Estimated by a model fitted to DFT

surrogate HSE06 predicts that O on N's site next to O on N's site in wurtzite AlN has an equilibrium binding energy at the conduction band's bottom of 0.33 eV.